Approximate values from a learned model for possibly hypothetical materials.

[ML-r2SCAN + spin-orbit coupling] Sr15Mg5Sb12Br4 [#140]: r²SCAN bandgap including SOC = 1.0 eV
[ML-r2SCAN + spin-orbit coupling] Sc2Te3 [#169]: r²SCAN bandgap including SOC = 0.4 eV
[ML-r2SCAN + spin-orbit coupling] C36Br26N8 [P-1]: r²SCAN bandgap including SOC = 0.9 eV
[ML-r2SCAN + spin-orbit coupling] LiBa4Mo2N7 [C2/m]: r²SCAN bandgap including SOC = 2.0 eV
[ML-r2SCAN + spin-orbit coupling] Rb8Na3Nb4AgTe16 [#121]: r²SCAN bandgap including SOC = 1.1 eV
[ML-r2SCAN + spin-orbit coupling] MgIn3Au2O4F9 [#15]: r²SCAN bandgap including SOC = 2.1 eV
[ML-r2SCAN + spin-orbit coupling] KLiThS3 [#63]: r²SCAN bandgap including SOC = 3.2 eV
[ML-r2SCAN + spin-orbit coupling] C7H10BrVO4S [#2]: r²SCAN bandgap including SOC = 2.1 eV